Learned estimates of DFT results for known or invented materials:

Formula	Space group	System	Theory	γ$_{surf}$ [J m⁻²]
Y2Zn2Sn	Cmmm	(110) surface	ML-DFT (r2SCAN)	1.2